Output of a DFT surrogate for materials that may not exist:

Formula & Symmetry & Functional & Remark & Result \\
\hline
β-Al0.5In0.25Ga1.25O3/β-Al1.25Ga0.75O3 on β-In0.25Ga1.75O3(010) & - & an ML model of a dielectric-dependent hybrid with spin–orbit coupling & this method failed a lab check & valence band lineup (β-Al0.5In0.25Ga1.25O3 measured from β-Al1.25Ga0.75O3) 0.15 eV \\
LiBa2Si3 & Fddd & ML-HSE & - & predicted energy band gap 0.20 eV \\
monoclinic Cs2ZrTe3 & P21/m, no. 11 & ML-r²SCAN & - & E_form -1.27 eV atom⁻¹ \\
Si7Ge8IrRu8O48 & Pc & ML-r²SCAN & - & r2SCAN-BTE orientationally averaged lattice thermal conductivity at 300 K in the isotopically pure limit 17.9 W/m-K \\
cubic Al8CrGe7 & P213, no. 198 & ML-r²SCAN & - & direction-averaged coefficient of linear thermal expansion (CLTE) at 300 K 11.1 10⁻⁶/K \\
Li2SnGeBr6 & R3 & ML-r2SCAN+rVV10 & - & mh* 1.39 m_e \\
ScNi/GaN(10-10) stack & - & ML-r²SCAN & - & interface energy E_int -0.69 J/m2 \\
amorphous germanium-antimony-sulfur (6 at.% Ge, 19 at.% Sb and 75 at.% S) & - & ML-r2SCAN+D3 & a learned potential made the glass & ΔEf -0.09 eV atom⁻¹ \\
tetragonal Ra3Se2 (001) & P-421m, no. 113 & an ML model of the study of adsorption in HSE06+D4 (starting from r2SCAN's structures) & - & S adsorption energy (HSE06+D4) -2.70 eV \\
Ir(001) on top of MgSiN2(100) & - & ML-r2SCAN+rVV10 with HSE06 band edges & - & n-type SBH 3.47 eV \\
monoclinic AgMo2AsS3 & Pm, no. 6 & ML-r2SCAN+rVV10 & - & bulk modulus 70 GPa \\
Mg3N6Te2 & C2/m & ML-r2SCAN+rVV10 & - & E_form -0.20 eV atom⁻¹ \\